Surrogate-model predictions

Compound & Symmetry & System & Method & Remark & Result \\
\hline
monoclinic HfO2 & P21/c & Mo on Hf's site next to Ta on Hf's site & ML-estimated HSE06 & - & binding energy of the complex (Fermi level at the host's own trapped hole's level, positive if bound) -0.33 eV \\
4H-carborundum & - & sulfur atom occupying a silicon lattice site next to a vanadium atom occupying a silicon lattice site & ML-predicted HSE06 & - & binding energy of the complex ((S_Si–vanadium_Si) (q = +1) formed from S_Si (q = +1) + vanadium_Si (q = 0), positive if bound) 1.15 eV \\
α-aluminium oxide & - & (H_i + N_i) complex & surrogate HSE06 & - & binding energy of the complex ((H_i–N_i) (q = +2) formed from H_i (q = +1) + N_i (q = +1), positive if bound) 0.23 eV \\
wurtzite GaN & P63mc & interstitial Ga next to interstitial Ga & estimated HSE06 & - & binding energy of the complex ((Ga_i–Ga_i) (q = +1) formed from Ga_i (q = +1) + Ga_i (q = +1) + e⁻, positive if bound) 1 eV \\
β-Ga2O3 & C2/m & Mo on Ga's site next to interstitial Ga & ML-HSE06 & shallow levels aren't counted & (+1/−1) CTL above the VBM 4.15 eV \\